Estimates for ideal, clean interfaces

When the CuAu (101)/VSi-terminated A15-type V3Si (001) interface is calculated with ML-estimated r2SCAN+rVV10 (remark: this method has passed no lab check, and failed one on pairs that react), the work of separation is 3.37 J/m^2.

We ran ML-estimated r2SCAN+rVV10 on Fm-3m LaMg3(110) on R-3c LaAlO3(10-14) (remark: this method failed a lab check: work of separation) and found that its work of separation is 1.76 J/m^2.

We ran ML-estimated r2SCAN+rVV10 on a cubic BaNbO3 (110)/cubic NaF (100) junction (remark: this method failed a lab check: work of separation) and found that its work of separation is 0.56 J/m^2.

When P63/mmc Ti2AlC(0001) on Cc Cu2GeSe3(010) is calculated with ML-estimated r2SCAN+rVV10 (remark: this method failed a lab check: work of separation), the work of separation is 3.45 J/m^2.

When an orthorhombic Bi2MoO6 (100)/orthorhombic Bi2TeO5 (100) junction is calculated with ML-estimated r2SCAN+rVV10, the work of separation is 0.53 J/m^2.

We ran ML-estimated r2SCAN+rVV10 on a cubic NdTe (100)/cubic ZrB12 (100) junction and found that its work of separation is 1.96 J/m^2.

When a hexagonal CrSb (0001)/cubic LiF (100) junction is calculated with ML-estimated r2SCAN+rVV10 (remark: this method failed a lab check: work of separation), the work of separation is 0.65 J/m^2.

When I4/mcm Co2B(211) on Fd-3m ZnAl2S4(100) is calculated with ML-estimated r2SCAN+rVV10 (remark: this method failed a lab check: work of separation), the work of separation is 1.66 J/m^2.

When a tetragonal Mo2B (001)/cubic LiGa (100) junction is calculated with ML-estimated r2SCAN+rVV10, the work of separation is 2.75 J/m^2.

We ran ML-estimated r2SCAN+rVV10 on a monoclinic TaAs2 (20-1)/trigonal Ac2O3 (0001) junction (remark: this method failed a lab check: work of separation) and found that its work of separation is 1.36 J/m^2.

When Fm-3m NdTe(100) on Fm-3m LaMg3(111) is calculated with ML-estimated r2SCAN+rVV10, the work of separation is 1.13 J/m^2.

When P-3m1 MgI2(0001) on Pnma BaCu2Se2(100) is calculated with ML-estimated r2SCAN+rVV10, the work of separation is 0.31 J/m^2.